Neural-network predictions for real and hypothetical materials (not simulated directly)

Q: What does ML-r2SCAN+rVV10 give for CaFeC [P4/nmm]?
A: The incompressibility is 72 GPa.

Task: estimate the ML-r²SCAN result for SrIrGa3Al [Pmma].
Answer: unscreened plasma frequency 3.66 eV

Task: estimate the ML-HSE result for Sr6ZrO8 [Fm-3m].
Answer: predicted energy band gap 5.26 eV

Q: What does ML-r²SCAN give for a TaIr/AlN(0001) Schottky contact?
A: The interfacial energy σ is 2.33 J/m^2.

Q: What does ML-r2SCAN with HSE06 band edges give for a ZrCu5/BAs(001) Schottky contact (remark: this method failed a lab check)?
A: The electron barrier height is 1.16 eV.

Q: What does ML-r2SCANh give for KHgP3O9 [P2_12_12_1]?
A: The high-frequency dielectric constant is 2.54.

Task: estimate the ML model of a learned potential result for germanium-antimony-tellurium-selenium glass (5 at.% Ge, 23 at.% Sb, 22 at.% Te and 50 at.% Se).
Answer: ρ 5.15 g/cm³

Task: estimate the ML-r²SCAN result for Mg in the W matrix (T = 450 K).
Answer: GB segregation free energy -0.82 eV

Q: What does ML-HSE give for the Ni_Zn defect in Zn2ZrF8 [C2/m] (remark: further charges may be stable)?
A: The (−/0) thermodynamic transition level above the valence band edge is 6.00 eV.

Q: What does ML-r²SCAN give for the La2NbAg(001) surface [P4/nmm]?
A: The electron work function is 2.88 eV.

Task: estimate the ML-r²SCAN result for Li2ZnC7 [Cmmm].
Answer: unscreened plasma frequency 4.92 eV

Q: What does ML-r2SCAN+rVV10 give for P63/mmc Ru(10-10) on 4H SiC(10-10) (remark: this method failed a lab check)?
A: The ideal work of separation (W_sep) is 3.93 J/m^2.